Machine-learning estimates, not calculations

GaP [F-43m], O migration by the interstitial mechanism, zinc-blende, charge -2
functional: ML-predicted DFT (r2SCAN)
migration barrier: 1.78 eV

wurtzite AlN [P6₃mc, No. 186], interstitial O atom complexed with Mg incorporated on the Al sublattice
functional: estimated hybrid DFT (HSE06)
binding energy (isolated defects minus complex) for (Mg_{Al}-Oᵢ)• from Mg_{Al}× + Oᵢ•: 0.96 eV

MgO [Fm-3m], N on O's site next to interstitial Ni
functional: estimated hybrid DFT (HSE06)
remark: shallow levels aren't counted
ε(+1/+2) − E_v: 1.52 eV

tetragonal SrTiO₃ [I4/mcm, No. 140], migration of the Ba interstitial, q=+2
functional: estimated DFT (r2SCAN)
migration barrier: 1.73 eV

wurtzite GaN [P63mc], O on N's site next to Ti on Ga's site
functional: ML-hybrid DFT (HSE06)
binding energy (isolated defects minus complex) for (O_{N}-Ti_{Ga})• from O_{N}• + Ti_{Ga}×: 0.24 eV

zincblende AlAs [F-43m, No. 216], interstitial Li atom complexed with Te incorporated on the As sublattice
functional: surrogate hybrid DFT (HSE06)
binding energy (isolated defects minus complex) for neutral defects: -0.07 eV

monoclinic HfO2 [P21/c], Br on O's site next to Ta on Hf's site
functional: estimated hybrid DFT (HSE06)
binding energy (isolated defects minus complex) for (Br_{O}-Ta_{Hf})′ from Br_{O}× + Ta_{Hf}′: 0.83 eV

θ-Al₂O₃ [C2/m, No. 12], migration of the Ta interstitial, q=+3
functional: surrogate DFT (r2SCAN)
migration barrier: 1.7 eV

β-Ga2O3 [C2/m], vacancy of Ga next to interstitial F
functional: surrogate hybrid DFT (HSE06)
remark: shallow levels aren't counted
ε(-4/-2) − E_v: 2.81 eV

Si2N2O [Cmc21], N on O's site next to a vacancy of N
functional: estimated hybrid DFT (HSE06)
binding energy (isolated defects minus complex) for (N_{O}-V_{N})• from N_{O}× + V_{N}•: 0.4 eV

Ge-I, Sb on a lattice site complexed with Pt on a lattice site
functional: ML-hybrid DFT (HSE06)
remark: shallow levels aren't counted
ε(0/+1) − E_v: 0.22 eV

bixbyite In2O3 [Ia-3], Hf on In's site next to a vacancy of O
functional: ML-hybrid DFT (HSE06)
remark: shallow levels aren't counted
ε(+1/+3) − E_v: 2.38 eV

ZB GaAs, Na incorporated on the Ga sublattice complexed with Fe incorporated on the Ga sublattice
functional: estimated hybrid DFT (HSE06)
binding energy (isolated defects minus complex) for (Fe_{Ga}-Na_{Ga})× from Fe_{Ga}× + Na_{Ga}×: 0.36 eV

diamond cubic Si [Fd-3m, No. 227], interstitial Cu atom complexed with S on a lattice site
functional: ML-predicted hybrid DFT (HSE06)
binding energy (isolated defects minus complex) for neutral defects: 1.14 eV

molybdenite (MoS₂) [P6₃/mmc, No. 194], interstitial Co atom complexed with W incorporated on the Mo sublattice
functional: surrogate hybrid DFT (HSE06)
remark: shallow levels aren't counted
donor ionization energy (0/+1): 0.25 eV

hexagonal BN, interstitial H atom complexed with Ti incorporated on the B sublattice
functional: ML-estimated hybrid DFT (HSE06)
binding energy (isolated defects minus complex) for E_F = E_v + E_g/2: 2.43 eV

LaAlO3 [R-3c], Sb migration by the interstitial mechanism, rhombohedral, charge -1
functional: ML-estimated DFT (r2SCAN)
migration barrier: 0.9 eV

fcc Cu [Fm-3m, No. 225], V_{Cu}-mediated F_{Cu} diffusion
functional: surrogate DFT (r2SCAN)
migration barrier: 0.78 eV

C [Fd-3m, No. 227], interstitial N atom complexed with As on a lattice site
functional: surrogate hybrid DFT (HSE06)
binding energy (isolated defects minus complex) for neutral defects: 3.31 eV

wurtzite ZnO [P6₃mc, No. 186], Cu incorporated on the Zn sublattice complexed with C incorporated on the O sublattice
functional: ML-estimated hybrid DFT (HSE06)
binding energy (isolated defects minus complex) for n-type limit, E_F = E_c: 0.69 eV

ordered Hf₀.₅Zr₀.₅O₂ [Pc, No. 7], Ta incorporated on the Hf sublattice complexed with In incorporated on the Zr sublattice, an ordered alloy
functional: ML-estimated hybrid DFT (HSE06)
remark: shallow levels aren't counted
ε(-2/-1) − E_v: 5.21 eV

cubic BAs [F-43m], Ba on B's site next to Sn on B's site
functional: surrogate hybrid DFT (HSE06)
binding energy (isolated defects minus complex) for (Ba_{B}-Sn_{B})× from Ba_{B}′ + Sn_{B}•: 0.22 eV

rutile SnO₂ [P4₂/mnm, No. 136], migration of the Ta interstitial, q=+2
functional: ML-predicted DFT (r2SCAN)
migration barrier: 1.46 eV

zinc-blende ZnS [F-43m], In on Zn's site next to interstitial vanadium (V, which isn't a vacancy)
functional: ML-hybrid DFT (HSE06)
binding energy (isolated defects minus complex) for (In_{Zn}-vanadiumᵢ)•• from In_{Zn}• + vanadiumᵢ•: -0.31 eV